| Crystal | Symmetry | Case | Method | Remark | Ionization potential [eV] |
|---|---|---|---|---|---|
| Sr8Sn7TeO24 (20-3) | P-1 | from the bulk band edges | ML-HSE06 | - | 5.17 |
| neodymium aluminate (110) | Pnma | from the bulk band edges | ML-r2SCAN | 4f levels left out | 6.72 |
| PrLu3Se6 (001) | P2_1/m | from the bulk band edges | ML-r2SCAN | 4f levels left out | 5.12 |
| C12H16N2OS (120) | P-1 | from the bulk band edges | ML-r2SCAN+rVV10 | - | 5.34 |
| SrNb2O6 | C2/m | (001) surface, from the bulk band edges | ML-r2SCAN | - | 5.47 |
| BaCrAs2O7 (10-1) | P-1 | from the bulk band edges | ML-HSE06 | - | 5.62 |
| Li3Al3GaAgO8 (110) | Immm | from the bulk band edges | ML-HSE06 | - | 5.74 |
| KNaCl2 (0001) | R-3m | from the bulk band edges | ML-HSE06 | - | 6.80 |
| Sr3Al3P5 (01-12) | R-3c | from the bulk band edges | ML-r2SCAN+rVV10 | - | 4.31 |
| IrAsS | Pmn21 | (110) surface, from the bulk band edges | ML-r2SCAN+rVV10 | - | 5.51 |
| MgAs2Se4 | R-3m | (10-110) surface, from the bulk band edges | ML-HSE06 | - | 5.30 |
| barium aluminum niobate (331) | Fm-3m | from the bulk band edges | ML-HSE06 | - | 6.69 |
| ScTiAl3IrO10 (21-1) | P-1 | from the bulk band edges | ML-r2SCAN+U | - | 6.02 |
| Sr2AlSbO6 (010) | P2_1/c | from the bulk band edges | ML-HSE06 | - | 7.71 |
| NaTi2N3 | I4/mmm | (104) surface, from the bulk band edges | ML-r2SCAN | - | 3.86 |
| Sr4GeO6 (11-20) | R-3c | from the bulk band edges | ML-r2SCAN | - | 3.81 |
| lanthanum(III) telluride (210) | Pnma | from the bulk band edges | ML-r2SCAN | - | 4.69 |
| sodium manganese silicate (100) | Pc | from the bulk band edges | ML-r2SCAN+U | - | 4.54 |
| calcium plumbate (111) | Pbam | from the bulk band edges | ML-HSE06 | - | 6.15 |
| Ba4TeS3 (130) | Cmmm | from the bulk band edges | ML-r2SCAN+rVV10 | - | 4.33 |
| GeSeS (100) | P2_1/c | from the bulk band edges | ML-r2SCAN+rVV10 | - | 6.21 |
| NaLi5HfTiS7 (112) | Imm2 | from the bulk band edges | ML-HSE06 | - | 5.94 |
| CdTiSiO5 (100) | C2/c | from the bulk band edges | ML-r2SCAN | - | 7.32 |
| ZnGa2F6 (31-1) | C2/c | from the bulk band edges | ML-HSE06 | - | 8.69 |